# Neural-network predictions for real and hypothetical materials (not first-principles results)

Hf₄CoRuPtRh₄ (C2, #5)
functional: ML-r2SCAN meta-GGA
resistivity times mean free path along worst axis: 27.3 ×10⁻¹⁶ Ω m²

Ba10Ca8YSc (R-3)
functional: ML-r2SCAN meta-GGA
resistivity times mean free path along worst axis: 86 ×10⁻¹⁶ Ω m²

CaMgAg₆ (Pmm2, #25)
functional: ML-r2SCAN meta-GGA
resistivity times mean free path along worst axis: 15.0 ×10⁻¹⁶ Ω m²

Y6Mg3Zn4In2Cu6 (P4/mmm)
functional: ML-r2SCAN meta-GGA
resistivity times mean free path along worst axis: 23.4 ×10⁻¹⁶ Ω m²

Nb2Pd3 (Fdd2)
functional: ML-r2SCAN meta-GGA
resistivity times mean free path along worst axis: 20.4 ×10⁻¹⁶ Ω m²

Sr12Yb5In (Immm)
functional: ML-r2SCAN meta-GGA
resistivity times mean free path along worst axis: 90 ×10⁻¹⁶ Ω m²

La₆TmMn₃Rh₆ (P6₃/mmc, #194)
functional: ML-r2SCAN meta-GGA
resistivity times mean free path along worst axis: 41.3 ×10⁻¹⁶ Ω m²

Mn₇B₃S₆ (P3m1, #156)
functional: ML-r2SCAN meta-GGA
resistivity times mean free path along worst axis: 357 ×10⁻¹⁶ Ω m²

VPt₁₂Si₃ (P4/mmm, #123)
functional: ML-r2SCAN meta-GGA
resistivity times mean free path along worst axis: 45.1 ×10⁻¹⁶ Ω m²

Ti₄Pd₅Sb₅ (I4̄, #82)
functional: ML-r2SCAN meta-GGA
resistivity times mean free path along worst axis: 84 ×10⁻¹⁶ Ω m²

Zr₄U₄Al₄C₃N (P6̄m2, #187)
functional: ML-r2SCAN meta-GGA
resistivity times mean free path along worst axis: 65 ×10⁻¹⁶ Ω m²

Cu₂P₂Ru₅Pt₄ (C2/m, #12)
functional: ML-r2SCAN meta-GGA
resistivity times mean free path along worst axis: 26.9 ×10⁻¹⁶ Ω m²

Fe₂PtCu₂Zn₂ (C2/m, #12)
functional: ML-r2SCAN meta-GGA
resistivity times mean free path along worst axis: 14.0 ×10⁻¹⁶ Ω m²

Mn₆CoGe (R3̄m, #166)
functional: ML-r2SCAN meta-GGA
resistivity times mean free path along worst axis: 22.8 ×10⁻¹⁶ Ω m²

La₂Rh₄Sn₃ (Cmce, #64)
functional: ML-r2SCAN meta-GGA
resistivity times mean free path along worst axis: 31.8 ×10⁻¹⁶ Ω m²

Ga₅As₄S (I4/mmm, #139)
functional: ML-r2SCAN meta-GGA
resistivity times mean free path along worst axis: 27.4 ×10⁻¹⁶ Ω m²

HfMg₂Al₁₀ (Fmmm, #69)
functional: ML-r2SCAN meta-GGA
resistivity times mean free path along worst axis: 14.5 ×10⁻¹⁶ Ω m²

Pd2Al4Mg3 (C2/m)
functional: ML-r2SCAN meta-GGA
resistivity times mean free path along worst axis: 20.8 ×10⁻¹⁶ Ω m²

SmMgRhGe₂ (P4/mmm, #123)
functional: ML-r2SCAN meta-GGA
resistivity times mean free path along worst axis: 24.2 ×10⁻¹⁶ Ω m²

Sc2FeRh5B2 (P4/mbm)
functional: ML-r2SCAN meta-GGA
resistivity times mean free path along worst axis: 53 ×10⁻¹⁶ Ω m²

Ba4Fe3Sn (Pmm2)
functional: ML-r2SCAN meta-GGA
resistivity times mean free path along worst axis: 177 ×10⁻¹⁶ Ω m²

Y3Mn2Al3B7Ir (C2/m)
functional: ML-r2SCAN meta-GGA
resistivity times mean free path along worst axis: 72 ×10⁻¹⁶ Ω m²

CaAgGa2 (I4/mmm)
functional: ML-r2SCAN meta-GGA
resistivity times mean free path along worst axis: 20.4 ×10⁻¹⁶ Ω m²

Nb₄N₅ (I4̄m2, #119)
functional: ML-r2SCAN meta-GGA
resistivity times mean free path along worst axis: 63 ×10⁻¹⁶ Ω m²